These calculated values have been blurred a little, so none is exact

| Formula | Space group | System | Method | Binding energy of the complex for Si(Zr)× + O(i)• -> (Si(Zr)-O(i))• (energy cost of separating the pair) [eV] |
|---|---|---|---|---|
| monoclinic ZrO2 | P21/c | Si on Zr's site next to interstitial O | approximate HSE06 | 0.96 |